ML-r²SCAN gives the (1 1 2) Ir3Sn surface in I4/mmm an electron work function of 4.91 eV.
ML-HSE06 predicts that Be2Hg6Se11S3 in P21/c has a predicted energy gap of 1.64 eV.
ML-r²SCAN gives non-crystalline W60Ni27Pt13 (remark: a learned potential made the glass) a formation energy of 0.20 eV atom⁻¹.
ML-r²SCAN predicts that the (110) surface of Cu2CdSiSe4 in Pmn21 (from the bulk band edges) has an ionization energy of 4.84 eV.
ML-r2SCAN+rVV10 gives Te39Ge37Se15P9 glass (remark: a learned potential made the glass) a mass density ρ_m of 5.02 g/cc.
ML-r2SCAN+rVV10 gives Ca(NH3)2Cl2 in C2/m an electron band mass of 0.48 m_0.
ML-r²SCAN predicts that Ca2Ag4AuAl3 in P-4m2 has an incompressibility of 71 GPa.
ML-r2SCAN+rVV10 predicts that Sb73Ge27 glass (remark: a learned potential made the glass) has a tensile modulus of 36.9 GPa.
ML-r²SCAN gives Cu2ZnGeTe2S2 in C2 an incompressibility of 66 GPa.
ML-HSE06 gives Se45Ge44Si11 glass (remark: a learned potential made the glass) a predicted E_g excluding tail states of 1.78 eV.
ML-r²SCAN gives the (0 1 0) Pr2Gd4Co3I5Br surface in I222 an adsorption energy E_ads of O at the r2SCAN level of -1.63 eV.
ML-r²SCAN gives the (110) surface of V2Be3Si in Cmcm a ΔE_ads(H2O) at the r²SCAN level of -1.00 eV.